{"formula": "Sc2GeSe4", "sg": "Fd-3m, #227", "case": "point defect Ca_{Sc}, optimal growth conditions for forming the defect", "xc": "ML-r2SCAN+rVV10 with HSE06 band edges", "remark": "further charges may be stable", "formation energy (E_F = E_g/2) [eV]": -0.14}
{"formula": "Al2InGaN4", "sg": "Cm, #8", "case": "point defect O_{N}", "xc": "an ML model of the study of a defect (r2SCAN, against HSE06's band edges)", "remark": "further charges may be stable", "defect formation energy (DFE) with E_F at the center of the band gap, under defect-favoring growth conditions [eV]": 0.20}
{"formula": "germanium disulphide", "sg": "I-42d, #122", "case": "point defect H_{i}", "xc": "an ML model of the study of a defect (r2SCAN, against HSE06's band edges)", "remark": "further charges may be stable", "defect formation energy (DFE) with E_F at the center of the band gap, under defect-favoring growth conditions [eV]": 1.37}
{"formula": "Ge3SiO8", "sg": "P3221", "case": "interstitial N, in the growth that favours it most", "xc": "ML-r2SCAN with HSE06 band edges", "remark": "further charges may be stable", "formation energy (E_F = E_g/2) [eV]": 4.81}